formula  space group  system  method  result
Na₃Co₂TiS₆  C2/m  -  ML-r2SCAN meta-GGA  energy difference from the first conduction band to the next with the same spin 0.07 eV
Lu₂VN₂Se₂  I4₁/acd  -  ML-r2SCAN meta-GGA  μ0M 0.075 T
Mg₃Ir₂PdSn₃  P6̄2m  -  ML-r2SCAN meta-GGA  absorption cross section per particle volume (C_abs/V) for a small sphere immersed in water, 400 to 700 nm 18.6 μm²/μm³
Zr4C2BiTe  P-6m2  -  ML-r2SCAN meta-GGA  imaginary permittivity ε″ at 633 nm 15.6
CaTi₃(BiO₃)₄  C2  -  ML-r²SCAN+U  V/N 13.5 Å3/atom
Mg₂Pt₂In  C2/c  -  ML-r2SCAN meta-GGA  DOS at EF 0.261 per eV per atom
AlPSe₃  C2/m  -  ML-r²SCAN with spin–orbit coupling  CB spin splitting 0.0 meV
Ra3BiMn2O9  P63/mmc  -  ML-r²SCAN shifted to the HSE06 gap  α at 589 nm (direct transitions only) 1.0 per μm
BiSi₂Se₆  P2₁/c  -  ML-r²SCAN+rVV10 shifted to the HSE06 gap  ideal solar cell efficiency η (thickness L = 0.5 μm, direct absorption) 19.1 %
ScCeO₂Se  P3m1  -  ML-r2SCAN meta-GGA  me* (DOS) 3.0 mₑ
Al3SbRh8Au4  Fmm2  -  ML-r2SCAN meta-GGA  density 12.6 g/cm³
Y₈Ta₇TiGa₈  P4/nmm  -  ML-r2SCAN meta-GGA  interband imaginary permittivity ε″ at 1.25 eV 29.4
Ta3Nb8Sb8As  Cmm2  -  ML-r2SCAN meta-GGA  R(450 nm) 47.8 %
Sr₂PdWSe₆  P2₁/c  at 300 K  ML-r²SCAN+U  lattice contribution to the thermal conductivity 1.12 W/(m·K)
Zn3CdTe4  P-43m  -  ML-r²SCAN, of the electrons alone, at long wavelengths  refractive index 2.78
GdTaO₄(0 1 0) surface  Pnna  -  ML-r2SCAN meta-GGA  predicted surface band gap 4.27 eV